At the ML-r²SCAN+rVV10 level, BaSn$_{2}$S$_{3}$ in C2/c shows a bulk modulus of 32 GPa. According to ML-DFT (r2SCAN), Au3In on CdZnTe2(001) has an interfacial energy of 0.4 J m⁻². According to ML-DFT (r2SCAN), Sr$_{3}$PbO$_{4}$ (211) in Pm$\bar{3}$m has a surface energy of 0.7 J m⁻². According to ML-r²SCAN+U, with HSE06's ε∞, Cu2NiNb2O8 in C2/c has a static dielectric constant ε$_{0}$ of 17. At the ML model of the study of adsorption in HSE06+D4 (starting from r²SCAN+rVV10's structures) level, ZnGa$_{6}$Al$_{12}$ (10$\bar{1}$4) in R$\bar{3}$ shows a ΔE$_{ads}$(CO) at the HSE06-D4 level of -0.7 eV. At the ML-DFT (r2SCAN) level, La$_{4}$Zr$_{3}$Ni$_{2}$Ge$_{3}$ (0001) in P$\bar{3}$m1 shows a surface energy of 0.8 J m⁻². According to ML-DFT (r2SCAN), amorphous Si75Ti18Se7 oxide (remark: a learned potential made the glass) has a total dielectric constant (electronic + ionic) of 5.1. According to ML-DFT (r2SCAN), CaYGa$_{6}$ (001) in Pmm2 has a surface energy of 0.8 J m⁻².